Machine-learning estimates, not calculations

formula & theory & remark & result \\
\hline
BeTe (110) covered by Ca3SnO (110) & ML-r2SCAN+rVV10 & - & work of separation per unit area 0.6 J/m2 \\
Fm-3m ZrB12(111) on R-3c Al2O3(0001) & ML-r2SCAN+rVV10 & this method failed a lab check: work of separation & work of separation per unit area 1.7 J/m2 \\
CuPd(110) on Al2O3(11−20) (corundum structure) & ML-r2SCAN+rVV10 & this method failed a lab check: a work of adhesion's change between two substrates & interface separation energy 1.3 J/m2 \\
SrGeTeO6 (0001) covered by Cu3Ge (100) & ML-r2SCAN+rVV10 & this method failed a lab check: work of separation & work of separation per unit area 0.4 J/m2 \\
ZnGa2O4 (110) covered by ScAl3 (110) & ML-r2SCAN+rVV10 & this method failed a lab check: work of separation & work of separation per unit area 2.6 J/m2 \\
ScSb (100) covered by FeB (110) & ML-r2SCAN+rVV10 & - & work of separation per unit area 2 J/m2 \\
Im-3m K(110) on Pm-3m TiRu(111) & ML-r2SCAN+rVV10 & - & work of separation per unit area 1.2 J/m2 \\
La2O2Te (102) covered by Bi4Se3 (0001) & ML-r2SCAN+rVV10 & this method failed a lab check: work of separation & work of separation per unit area 0.5 J/m2 \\